{"compound": "amorphous Si₁₄S₈₆", "method": "ML-r2SCAN+D3", "remark": "a learned potential made the glass", "per-atom formation energy [eV per atom]": -0.23}
{"compound": "amorphous Si₀.₅₁Al₀.₃₃Y₀.₁₆O₁.₂₁₂N₀.₃₆₂", "method": "ML-DFT-r2SCAN", "remark": "a learned potential made the glass", "per-atom formation energy [eV per atom]": -2.64}
{"compound": "amorphous Sb oxynitride with 5% N", "method": "ML-DFT-r2SCAN", "remark": "a learned potential made the glass", "per-atom formation energy [eV per atom]": -1.62}
{"compound": "amorphous 65.8SiO₂·19.5Al₂O₃·14.8Y₂O₃", "method": "ML-DFT-r2SCAN", "remark": "a learned potential made the glass", "per-atom formation energy [eV per atom]": -3.17}